Ca2GeSbAt4Au [C2], Mg on Sb's site | ML-DD-RSH-CAM (remark: further charges may be stable) | ε(+1/0) − Ev: 0.30 eV
amorphous silicon calcium oxide (Si0.78Ca0.22O1.78) | ML-r2SCAN+rVV10 (remark: a learned potential made the glass) | per-atom formation energy: -3.06 eV atom⁻¹
Sc4P3 [I-43d] | ML-DFT (r2SCAN) | formation enthalpy: -1.45 eV atom⁻¹
CoAu12Mg3 [I4mm, no. 107] | ML-DFT (r2SCAN) | ħω_p: 5.07 eV
Na2HgGeSeS3 [P222] | ML-DFT (r2SCAN) | electronic dielectric permittivity εel (r2SCAN meta-GGA): 5.02
YZn(110) [Pm-3m]/CoSi(100) [P2_13] | ML-r2SCAN+rVV10 (remark: this method failed a lab check) | work of interfacial separation: 3.07 J/m²
SrLaTi2NbO9 [C2/m, no. 12], La vacancy (V_La) diffusion, ion charge: 3, path: the easiest | ML-HSE06 on a learned potential's paths | activation barrier for hopping: 3.44 eV
LiCu2AsS4 [I-42m] | ML-DFT (r2SCAN) (remark: without LO-TO splitting) | maximum zone-center phonon frequency (no LO-TO splitting): 388 cm⁻¹
YRhPtAu [Pmmm, no. 47] | ML-DFT (r2SCAN) | shear modulus: 67 GPa
Sr7Nb6O21(0001) surface [R-3, no. 148] | ML-RPBE | adsorption energy of atomic chlorine at the GGA-RPBE level: -0.31 eV
strontium bromide fluoride (SrBrF) [Pmm2, no. 25], O substitutional on Br | ML-DD-RSH-CAM (remark: further charges may be stable) | ε(0/-1) − Ev: 3.81 eV
amorphous Si-P-Sc (36 at.% P and 28 at.% Sc, balance Si) | ML-r2SCAN+rVV10 (remark: a learned potential made the glass) | mass density: 3.39 g/cm³
amorphous silicon indium zirconium germanium oxide (In/(Si+In+Zr+Ge) = 0.31, Zr/(Si+In+Zr+Ge) = 0.1, Ge/(Si+In+Zr+Ge) = 0.06) | ML-r2SCAN+rVV10 (remark: a learned potential made the glass) | Young modulus: 79 GPa
Ca4CdSe5 [R3m] | ML-r2SCAN+rVV10 | shear modulus: 6.4 GPa
V2C on 4H-SiC(000-1) | ML-r2SCAN with HSE06 band edges (remark: this method failed a lab check) | n-type Schottky barrier height: 1.47 eV
CdCl2(0001) [R-3m] covered by PdSi(011) [Pnma] | ML-r2SCAN+rVV10 with HSE06 band edges (remark: this method failed a lab check) | n-type Schottky barrier height: 0.55 eV